compound & symmetry & theory & result \\
\hline
hexagonal B2P3Yb & P6/mmm & ML-DFT (r2SCAN) & smallest principal Drude plasma energy ħω_p 1.4 eV \\
orthorhombic Os-Co compound OsCo2 & Pmmn & ML-DFT (r2SCAN) & vibrational free energy at 200 K 17 meV atom⁻¹ \\
hexagonal CaFH3Mg & P-62c & ML-DFT (r2SCAN) & electron mass parallel to the c-axis 0.5 mₑ \\
cubic Ba3Be3Nb4Ni2O18 & P213 & ML-r²SCAN+U & A_U 0.07 \\